{"formula": "Pd2NiZn14Zr2", "sg": "Pbcm, no. 57", "xc": "ML-r2SCAN", "predicted band gap [eV]": 0.0}
{"formula": "C2P4O4S4F4", "sg": "P2/c, no. 13", "xc": "ML-HSE06", "ε_∞": 2.9}
{"formula": "Cd2ZrSe4", "sg": "Fddd", "xc": "ML-r2SCAN+rVV10", "formation enthalpy [eV/atom]": -1.0}
{"formula": "Fe2TaAl", "sg": "Fm-3m, no. 225", "case": "(111) face", "xc": "ML-r2SCAN", "surface energy γ [J/m²]": 3.6}
{"formula": "Hf0.82Ta0.15Nb0.03O2.09 glass", "xc": "ML-r2SCAN+rVV10", "remark": "a learned potential made the glass", "ΔE_form [eV/atom]": -3.6}
{"formula": "Fm-3m Al(110) on Pmn21 Ag3PS4(010), fit 2", "xc": "ML-r2SCAN+rVV10 with HSE06 band edges", "remark": "this method failed a lab check", "n-type barrier height [eV]": 1.1}
{"formula": "PtGe on diamond(001)", "xc": "ML-r2SCAN with HSE06 band edges", "remark": "this method failed a lab check", "n-type barrier height [eV]": 4.7}
{"formula": "Rh2Si in contact with In2AsP (110)", "xc": "ML-r2SCAN with HSE06 band edges", "remark": "this method failed a lab check", "n-type barrier height [eV]": -0.1}
{"formula": "Mn3F8·2H2O", "sg": "P-1, no. 2", "xc": "ML-r2SCAN+U", "remark": "without LO-TO splitting", "highest optical phonon frequency at Γ [cm^-1]": 3764}
{"formula": "BaY2Si2O7F2", "sg": "P-1", "case": "Zr on Y's site, in the growth that favours it most", "xc": "ML-r2SCAN with HSE06 band edges", "remark": "further charges may be stable", "formation energy with the Fermi level at midgap [eV]": -0.2}
{"formula": "Si0.56Al0.29P0.15O1.93 glass", "xc": "ML-r2SCAN with HSE06's shift", "remark": "a learned potential made the glass; this method failed a lab check", "predicted E_g (Tauc) [eV]": 7.0}
{"formula": "ZnBa2C3N6", "sg": "P2, no. 3", "case": "C–N antisite pair, charge: 0", "xc": "ML-r2SCAN", "energy cost of swapping two nearby atoms [eV]": 2.1}